Mg2W5SN9 (P2/m), (001) surface by ML-RPBE => ΔE_H (RPBE) -0.76 eV
Ca6Zn5Sn (#71), (1 0 0) face by ML-DFT (r2SCAN) => surface formation energy 0.74 J m-2
amorphous Sb41Al3Se56 by ML-r2SCAN+rVV10 (remark: a learned potential made the glass) => density (d) 5.16 g/cm³
Zr5Ti16Mn3Bi2C9 (#193), (10-10) face by an ML model of the study of adsorption in HSE06 (starting from r2SCAN's structures) => adsorption energy E_ads of O at the HSE06 level -2.96 eV
ordered Mg0.5Cd0.5O (#8) by ML-DFT (r2SCAN) => hole effective mass mp* 2.01 m_e
HfGeTe4 (#36) by ML-DFT (r2SCAN) => electronic contribution to the dielectric constant from r2SCAN 13.2
Nb2Y (#11) by ML-r2SCAN+D4 => predicted energy gap 0.00 eV
Zn(IO3)(OH) (Cc) by ML-r2SCAN+rVV10 => predicted energy gap 3.99 eV